Predictions of a model fitted to DFT for materials that may not exist.

PtTi3Te6 (space group R-3, rhombohedral)
functional: ML-r2SCAN
largest intraband plasma frequency: 2.37 eV

La2Pt4AgMn3 (space group P-4m2, tetragonal)
functional: ML-r2SCAN
largest intraband plasma frequency: 2.86 eV

Mg2SiMn4Ga (space group P4/mmm, tetragonal)
functional: ML-r2SCAN
largest intraband plasma frequency: 3.68 eV

Ni6ZnFe (space group P-6m2)
functional: ML-r2SCAN
largest intraband plasma frequency: 5.63 eV

Zr2Pd3Zn2 (space group C2/m)
functional: ML-r2SCAN
largest intraband plasma frequency: 3.82 eV

V6Co2As (space group P-62m, hexagonal)
functional: ML-r2SCAN
largest intraband plasma frequency: 2.43 eV

Li3InNi4Au (space group C2/m, monoclinic)
functional: ML-r2SCAN
largest intraband plasma frequency: 4.54 eV

Al5Mo3Ir3Pt4Rh4 (space group P-1, triclinic)
functional: ML-r2SCAN
largest intraband plasma frequency: 3.66 eV

La2CoMgN (space group P4/mmm)
functional: ML-r2SCAN
largest intraband plasma frequency: 3.43 eV

MgAl3Cu9Ag6Ge3 (space group P4/mmm, tetragonal)
functional: ML-r2SCAN
largest intraband plasma frequency: 7.06 eV

CoNi6Mo (space group P4/mmm, tetragonal)
functional: ML-r2SCAN
largest intraband plasma frequency: 2.97 eV

AmTa3Ag3Sn3 (space group R3, rhombohedral)
functional: ML-r2SCAN
largest intraband plasma frequency: 1.92 eV